Approximate values from a learned model for known or invented materials:

Within ML-r²SCAN, tetragonal Li2Ca4Mg15O20 (P4/mmm, tetragonal) is found to have a shear elastic modulus of 114 GPa.

Within ML-r²SCAN, GaIrO4 (P21/c) is found to have a shear elastic modulus of 107 GPa.

Zr4Al2Se (I-42d) was studied in ML-r²SCAN, where its shear elastic modulus equals 51 GPa.

rhombohedral CeMn2GeO6 (R3, rhombohedral) was studied in ML-r²SCAN+U, where its shear elastic modulus equals 55 GPa.

Ca2NiRh3 (R-3m) was studied in ML-r²SCAN, where its shear elastic modulus equals 52 GPa.

Within ML-r²SCAN, monoclinic CoY5N6 (C2, monoclinic) is found to have a shear elastic modulus of 103 GPa.

Within ML-r²SCAN, Rh4Sn3Bi (Pm) is found to have a shear elastic modulus of 50 GPa.

rhombohedral Sc4AgBiS8 (R3m, rhombohedral) was studied in ML-r²SCAN+rVV10, where its shear elastic modulus equals 21 GPa.